crystal, space group, system, theory, remark, result
amorphous Fe61Co32B7, -, -, ML-r2SCAN meta-GGA, a learned potential made the glass, formation energy E_f 0.06 eV atom⁻¹
amorphous Si54B31C11N4 at 2.042 g/cm³, -, -, ML-r2SCAN+rVV10, a learned potential made the glass, formation energy E_f 0.32 eV atom⁻¹
platinum diantimonide (PtSb2), "Pa-3, cubic", "paired Pt-on-Sb and Sb-on-Pt antisites, charge: 0", ML-r2SCAN meta-GGA, -, antisite pair formation energy (nearby sites) 3.77 eV
film of HfIr3 on AlGaN2 (10-10), -, -, ML-r2SCAN with HSE06 band edges, this method failed a lab check, electron injection barrier 2.04 eV
RaSc2F8, C2/m, -, ML-r2SCAN meta-GGA, -, "isotope-pure κph at room temperature, averaged over directions (BTE, r2SCAN) 2.87 W/m·K"
cesium monoxide (Cs2O), "Fm-3m, cubic", -, ML-r2SCAN and r2SCAN+rVV10, -, static εr 11.7
"amorphous SiO2/HfO2 with a mixed-oxide dipole layer (75% Ca, 25% Ce)", -, -, ML-r2SCAN meta-GGA, a learned potential made the glass; this method failed a lab check; the HfO2 is largely crystalline, threshold voltage shift -0.752 V
InAl4Sb5, "Imm2, orthorhombic", Sn incorporated on the In sublattice, ML-HSE06 hybrid DFT, further charges may be stable, (0/-) acceptor level above the valence band 1.43 eV
BaCu2O2 (001)/CuGaS2 (110) heterointerface, -, -, ML-r2SCAN+rVV10 with HSE06 band edges, -, valence band offset (film relative to the substrate) 0.01 eV
amorphous Mg36Te23Se41, -, -, ML-r2SCAN+rVV10, a learned potential made the glass, formation energy E_f -0.79 eV atom⁻¹
film of TaNi2 on SiGe (110), -, -, ML-r2SCAN with HSE06 band edges, this method failed a lab check, electron injection barrier 0.65 eV
LuB2C, "Pbam, orthorhombic", (120) surface plane, ML-r2SCAN meta-GGA, -, energy of adsorption of OH (r²SCAN meta-GGA) -2.52 eV
Ca2MoO5, Pna21, (100) surface, ML-r2SCAN meta-GGA, -, surface energy γ 0.78 J/m^2
Na2PtCuGe2, "P21/c, monoclinic", -, ML-r2SCAN meta-GGA, -, predicted Eg 0.00 eV
ML Bi2Te3 contacted by In (101), -, -, ML-r2SCAN+rVV10, -, work per unit area to rigidly separate the interface 0.46 J/m^2
Sr3P6O6N8, "P-3, trigonal", -, ML-HSE06 hybrid DFT, -, optical dielectric constant 3.39